Estimated by a model fitted to DFT

HfO2 (Pca21), single O interstitial with substitutional Fe on the Hf site as its nearest neighbour
functional: ML-predicted HSE06
remark: shallow levels aren't counted
position of the 0/-1 level above the VBM: 1.47 eV

3C-SiC, nearest-neighbor pair of Pd replacing a Si atom and a Bi_Si substitution
functional: estimated HSE06
binding energy of the neutral pair: 1.66 eV